Output of a DFT surrogate for known or invented materials (not simulated directly)

With ML-r2SCAN, we obtain for V_La^0 in AuLaO3 (space group R-3c) (under lanthanum-rich conditions) a formation energy of 11.94 eV.
Calculations on V_Re^0 in HgAuRe2Ti3 (space group P4/mmm) (under rhenium-rich conditions) with ML-r2SCAN yield a formation energy of 2.46 eV.
Calculations on V_N^0 in NbZrMg2N4 (space group P2/m) (under nitrogen-rich conditions) with ML-r2SCAN yield a formation energy of 3.40 eV.
Calculations on V_As^0 in Ga3InAl4As4P4 (space group Immm) (under arsenic-rich conditions) with ML-r2SCAN yield a formation energy of 3.48 eV.
With ML-r²SCAN+U, we obtain for a neutral O vacancy in KGeTaO5 (space group Pnna) (O-rich) a formation energy of 3.91 eV.
Calculations on v_Ru^0 in V2AgRu (space group P4/mmm) (under ruthenium-rich conditions) with ML-r2SCAN yield a formation energy of 2.60 eV.
Calculations on V_O^0 in Ta8SrO14 (space group Pbam) (under oxygen-rich conditions) with ML-r²SCAN0 yield a formation energy of 5.58 eV.
Calculations on V_N^0 in TaBa2Li3N4 (space group C2/c) (under nitrogen-rich conditions) with ML-r2SCAN yield a formation energy of 3.96 eV.
Calculations on V_Ag^0 in Ga2AgNaTe4 (space group I-42m) (under silver-rich conditions) with ML-r²SCAN+rVV10 yield a formation energy of 0.39 eV.
With ML-r2SCAN, we obtain for V_Sb^0 in AlPd2Ti2Sb (space group I-42d) (under antimony-rich conditions) a formation energy of 4.43 eV.
With ML-r2SCAN, we obtain for V_N^0 in Nb3Zr13N16 (space group P-6m2) (under nitrogen-rich conditions) a formation energy of 1.98 eV.
With ML-r2SCAN, we obtain for V_U^0 in Pt3U (space group Pm-3m) (under uranium-rich conditions) a formation energy of 3.40 eV.
Calculations on V_Cr^0 in Ru4CrSc3 (space group P4/mmm) (under chromium-rich conditions) with ML-r2SCAN yield a formation energy of 2.51 eV.
With ML-HSE06+D3, we obtain for V_S^0 in ErAsS4 (space group P4/n) (under sulfur-rich conditions) a formation energy of 0.49 eV.
With ML-r²SCAN+rVV10, we obtain for V_Rb^0 in Pb2Fe4Cr2Rb2Se11 (space group I4/mmm) (under rubidium-rich conditions) a formation energy of 2.87 eV.
With ML-r2SCAN, we obtain for v_Fe^0 in VFeLiO4 (space group Imma) (under iron-rich conditions) a formation energy of 2.22 eV.
With ML-r2SCAN, we obtain for V_In^0 in Sr3InB3O9 (space group R-3) (under indium-rich conditions) a formation energy of 8.77 eV.
Calculations on a neutral O vacancy in LaNiPoO2F4 (space group C2) (O-rich) with ML-r²SCAN+U yield a formation energy of 3.03 eV.
Calculations on a neutral Si vacancy in Hf4Co4Si7 (space group I4/mmm) (Si-rich) with ML-r2SCAN yield a formation energy of 2.02 eV.
With ML-r2SCAN, we obtain for a neutral Pt vacancy in BaMgPt2O6 (space group Pnma) (Pt-rich) a formation energy of 4.38 eV.
Calculations on V_N^0 in Al4FrCN3 (space group P63/mmc) (under nitrogen-rich conditions) with ML-r2SCAN yield a formation energy of 4.87 eV.
With ML-r2SCAN, we obtain for V_O^0 in Si4O8Se (space group P1) (under oxygen-rich conditions) a formation energy of 4.42 eV.
With ML-r2SCAN, we obtain for V_Lu^0 in LuBaLiO3 (space group Ima2) (under lutetium-rich conditions) a formation energy of 11.76 eV.
Calculations on a neutral O vacancy in C10H9NO5S (space group P-1) (O-rich) with ML-r2SCAN yield a formation energy of 1.74 eV.